Machine-learning estimates for known or invented materials

ML-HSE06 hybrid DFT gives the (100) surface of Mg17Ga6Si14As29P7 (space group C2) (from the bulk band edges) an ionisation energy of 5.52 eV.
ML-r2SCAN meta-GGA gives the hafnium pyroarsenate (100) surface (space group #2) (from the bulk band edges) an ionisation energy of 9.29 eV.
ML-r2SCAN meta-GGA gives the BeGa2SiN4 (102) surface (space group #121) (from the bulk band edges) an ionisation energy of 6.53 eV.
ML-HSE06 hybrid DFT predicts that the (011) surface of Na2Si2S5 (space group Cmcm) (from the bulk band edges) has an ionisation energy of 6.49 eV.
ML-r2SCAN+rVV10 predicts that the (130) surface of Sr3Sn2O7 (space group Cmmm) (from the bulk band edges) has an ionisation energy of 4.79 eV.
ML-r2SCAN meta-GGA gives the ordered ZnSnAs0.5P1.5 (20-1) surface (space group #5) (from the bulk band edges) an ionisation energy of 5.07 eV.
ML-r2SCAN meta-GGA predicts that the SrMnAsF (101) surface (space group #129) (from the bulk band edges) has an ionisation energy of 3.53 eV.
ML-HSE06 hybrid DFT predicts that the Ag6Bi3Au2Br9F12 (10-10) surface (space group #165) (from the bulk band edges) has an ionisation energy of 7.19 eV.
ML-HSE06 hybrid DFT gives the Ba2SrO3 (10-12) surface (space group #164) (from the bulk band edges) an ionisation energy of 4.16 eV.
ML-HSE06 hybrid DFT gives the Cs4Na2Zn2H3F9 (100) surface (space group #139) (from the bulk band edges) an ionisation energy of 5.98 eV.
ML-r2SCAN meta-GGA gives the (101) face of andalusite (Al2SiO5) (from the bulk band edges) an ionisation energy of 7.99 eV.
ML-r2SCAN meta-GGA predicts that the ZnBe2N2 (11-20) surface (space group #160) (from the bulk band edges) has an ionisation energy of 4.85 eV.
ML-HSE06 hybrid DFT predicts that the (100) surface of Ca2SbF (space group Cmce) (from the bulk band edges) has an ionisation energy of 2.94 eV.
ML-r2SCAN meta-GGA gives the (001) surface of Cu2SeO3 (space group P21/c) (from the bulk band edges) an ionisation energy of 5.00 eV.
ML-HSE06 hybrid DFT gives the CaC2O4·H2O (001) surface (space group #14) (from the bulk band edges) an ionisation energy of 8.10 eV.
ML-HSE06 hybrid DFT predicts that the ordered Y2Se0.5Te2.5 (111) surface (space group #12) (from the bulk band edges) has an ionisation energy of 5.32 eV.
ML-HSE06 hybrid DFT predicts that the Ba2CrRuO6 (111) surface (space group #225) (from the bulk band edges) has an ionisation energy of 4.48 eV.
ML-r2SCAN+rVV10 gives the C2H8AuClN4S2 (11-1) surface (space group #15) (from the bulk band edges) an ionisation energy of 5.94 eV.
ML-r2SCAN+rVV10 predicts that the BaCaMgP2 (11-21) surface (space group #156) (from the bulk band edges) has an ionisation energy of 3.57 eV.
ML-r2SCAN meta-GGA gives the Sr3Al2(SeO3)6 (0001) surface (space group #167) (from the bulk band edges) an ionisation energy of 5.52 eV.
ML-r2SCAN meta-GGA gives the SrPbTeO6 (0001) surface (space group #149) (from the bulk band edges) an ionisation energy of 5.31 eV.
ML-HSE06 hybrid DFT predicts that the (001) surface of MgHgZn2Se4 (space group I-42m) (from the bulk band edges) has an ionisation energy of 6.12 eV.
ML-r2SCAN meta-GGA gives the Hg5Ni3O8 (10-11) surface (space group #166) (from the bulk band edges) an ionisation energy of 5.52 eV.
ML-HSE06 hybrid DFT predicts that the ordered Cd0.8Zn0.2O (201) surface (space group #12) (from the bulk band edges) has an ionisation energy of 6.01 eV.